| formula | space group | case | method | remark | result |
|---|---|---|---|---|---|
| pyrite-type PdSb$_2$ (100)/tetragonal BaMoO$_4$ (001) stack | - | - | ML-r²SCAN+rVV10 with HSE06 band edges | this method failed a lab check | electron injection barrier 1.85 eV |
| Li$_3$V$_3$Co$_4$O$_{15}$ | I4/m | - | ML-r²SCAN+U | - | shear modulus G 63 GPa |
| Mg$_4$P$_6$N$_{12}$O | I$\bar{4}$3m | N vacancy defect | ML-r²SCAN with HSE06 band edges | further charges may be stable | (+1/0) level relative to the valence band maximum 2.92 eV |
| MgGa$_2$SiAs$_4$ | I$\bar{4}$ | - | ML-r²SCAN+rVV10 | - | shear modulus G 37.9 GPa |
| HfZr$_3$C$_3$ | Pm$\bar{3}$m | - | ML-DFT-r2SCAN | - | shear modulus G 146 GPa |
| MgMnRuCO6 | R3m | - | ML-HSE06, on the structure from r²SCAN+U | - | ε$_{inf}$ 4.59 |
| CuNb$_4$Se$_8$ | C2/m | - | ML-r²SCAN+rVV10 | - | predicted E$_{gap}$ 0.00 eV |
| Li$_3$InAgO$_5$ | I$\bar{4}$ | (102) surface, from the bulk band edges | ML-DFT-HSE06 | - | ionization potential 6.47 eV |
| Zr$_6$MnHf$_3$Al$_2$O$_2$ | R$\bar{3}$m | (10$\bar{1}$1) surface | ML-DFT-r2SCAN | - | γ$_{surf}$ 1.90 J/m² |
| ThOBr | R$\bar{3}$m | - | ML-DFT-r2SCAN | - | predicted E$_{gap}$ 0.37 eV |
| InGaSb (50% In)/In$_{0.125}$Al$_{0.6875}$Ga$_{0.1875}$Sb, coherently strained to (001)-oriented In$_{0.1875}$Al$_{0.8125}$Sb | - | - | ML-HSE06+SOC | this method failed a lab check | electron barrier from In$_{0.5}$Ga$_{0.5}$Sb into In$_{0.125}$Al$_{0.6875}$Ga$_{0.1875}$Sb 0.70 eV |
| AgNaBi$_2$Se$_4$ | R$\bar{3}$m | - | ML-HSE06 with spin-orbit coupling | - | predicted E$_{gap}$ 0.70 eV |